| compound | space group | system | functional | work function φ [eV] |
|---|---|---|---|---|
| (11-1)-oriented Ag2MnRhO4 surface | P2/m | - | ML-r²SCAN | 4.88 |
| (021)-oriented HfCrB4 surface | Cmmm | - | ML-GGA-PBEsol | 4.49 |
| (001)-oriented Ca3MgIn3 surface | C2/m | - | ML-r²SCAN | 3.29 |
| BaCaGa2Au2 | P63/mmc | (10-10) surface | ML-r²SCAN | 3.08 |